1. hexagonal BN(0001)/tetragonal SnO2(100): ML-r²SCAN+rVV10 with HSE06 band edges conduction band offset of BN with respect to SnO2 4.88 eV
2. cubic Rb2Se(111)/tetragonal MgSiAs2(001): ML-r²SCAN+rVV10 with HSE06 band edges conduction band offset of Rb2Se with respect to MgSiAs2 0.88 eV
3. cubic KCl(100)/trirutile-type Bi2MgO6(110): ML-r²SCAN+rVV10 with HSE06 band edges conduction band offset of KCl with respect to Bi2MgO6 5.35 eV
4. SiO2(001) (P41212)/kesterite-type Cu2ZnSnS4(100): ML-r²SCAN+rVV10 with HSE06 band edges conduction band offset of SiO2 with respect to Cu2ZnSnS4 2.83 eV
5. Fm-3m CdO(100) on P-3m1 Ag2BaS2(0001): ML-r²SCAN+rVV10 with HSE06 band edges conduction band offset of CdO with respect to Ag2BaS2 -1.54 eV
6. rhombohedral ZnPdF6(0001)/cubic Ge(100): ML-r²SCAN+rVV10 with HSE06 band edges conduction band offset of ZnPdF6 with respect to Ge -0.11 eV
7. monoclinic Ta2O5(100)/corundum-type Cr2O3(01-12): ML-r²SCAN+rVV10 with HSE06 band edges conduction band offset of Ta2O5 with respect to Cr2O3 -0.66 eV
8. F-43m ZnTe(100) on Pnma YAlO3(100), fit 2: ML-r²SCAN+rVV10 with HSE06 band edges conduction band offset of ZnTe with respect to YAlO3 -1.61 eV
9. hexagonal Ba4Ta2O9(10-10)/pyroxene-type BiGaO3(100), coincidence cell 2: ML-r²SCAN+rVV10 with HSE06 band edges conduction band offset of Ba4Ta2O9 with respect to BiGaO3 2.77 eV
10. C-type Lu2Si2O7(110)/cubic Ge(111): ML-r²SCAN+rVV10 with HSE06 band edges conduction band offset of Lu2Si2O7 with respect to Ge 1.67 eV
11. hexagonal NaO(10-10)/tetragonal BaHI(001), coincidence cell 2: ML-r²SCAN+rVV10 with HSE06 band edges conduction band offset of NaO with respect to BaHI 0.52 eV
12. olivine-type BeAl2O4(101)/half-Heusler YPtSb(110): ML-r²SCAN+rVV10 with HSE06 band edges conduction band offset of BeAl2O4 with respect to YPtSb 3.12 eV